| crystal | space group | functional | result |
|---|---|---|---|
| Ni4InSe8 | F-43m | ML-HSE | predicted band gap Eg 0.00 eV |
| RuTa2B2 (201) surface | P4/mnc, #128 | ML-r²SCAN | work function 4.58 eV |